Surrogate-model predictions

Crystal & Space group & System & Method & Remark & Result \\
\hline
ZnSe & F-43m & Si_int(+4), zinc-blende & surrogate r2SCAN & - & long-range migration barrier 1.96 eV \\
Si & - & interstitially diffusing Ga in charge state 0, diamond-cubic & surrogate HSE06 & - & long-range migration barrier 1.23 eV \\
4H-SiC & - & F interstitial as a nearest neighbour of the Li_i defect & ML-predicted HSE06 & - & binding energy associated with F_i(-1) + Li_i(+1) → F_i–Li_i(0) 1.09 eV \\
bulk 2H-MoS2 & - & first-neighbour pair formed by Cl at an interstitial site and substitutional O on the S site & surrogate HSE06 & - & binding energy (positive if they attract) (O_S(0) + Cl_i(0) → O_S–Cl_i(0)) 0.61 eV \\
β-Si3N4 & - & Ge_Si-Se_N complex & surrogate HSE06 & - & neutral complex dissociation energy 0.77 eV \\
quartz-type GeO2 & - & Ti_Ge-Mn_i complex & ML-predicted HSE06 & - & stabilization energy of the pair in Ti_Ge(0) + Mn_i(0) → Ti_Ge–Mn_i(0) 0.37 eV \\
crystalline InGaZnO4, with Ga and Zn ordered in rows & - & sodium replacing an indium atom next to a fluorine atom at an interstitial site & surrogate HSE06 & - & binding energy of the neutral pair 1.69 eV \\
α-quartz SiO2 & - & Zn replacing a Si atom beside S in place of one O atom & ML-HSE06 & shallow levels aren't counted & energy of the 0/-1 transition above the valence band top 3.44 eV \\